However they are worded, all statements below give machine-learned estimates of the named method's results, not calculations or measurements. Some random noise has been added.

ML-HSE06 | a complex of Sr on the Si sublattice and Sr substituting for Ge at nearest-neighbour separation in SiGe (F-43m) | pairing energy (isolated neutral defects minus neutral pair, positive if bound) | 2.4 eV
With the ML-r2SCAN functional, the relaxed work of separation (cost per unit area of detaching the film, with the impurity on the more favourable face) for the In(101)/baddeleyite-type ZrO2(001) stack with F at a coverage of 1/3 ML between the layers (remark: not checked against measurements) works out to 0.86 J/m2.
With exchange and correlation described by ML-r2SCAN, the work of adhesion (energy per area to part the interface into relaxed surfaces, leaving the impurity where the energy is lower) for Tl(0001) on antifluorite-type Na2O(111) with an amount of S equivalent to 0.33 ML trapped beneath the film (remark: not checked against measurements) is 0.4 J/m².
The short answer is that the ML-HSE06 pairwise binding energy for the N_Si substitutional defect next to interstitial Al in SiGe (remark: all defects neutral) is 3.2 eV.
When an extra Ta atom between lattice sites adjacent to N substituting for Si in SiGe is treated with ML-HSE06, the defect-pair binding energy (all species neutral, positive for attraction) is 2.6 eV.
The relaxed separation energy per unit area obtained with ML-r2SCAN for a film of TiN(001) on baddeleyite-type ZrO2(-111) with O at 3.4 atoms per nm² at the interface (remark: not checked against measurements) is 1.4 J/m².
Checked the ML-r2SCAN solute segregation energy (energy with the dopant at its preferred interface site less that with it in the semiconductor) for the S-on-Si substitution at the plane of contact between Yb3Ge5 and Si(111) (remark: an idealized interface) and got -1.2 eV.
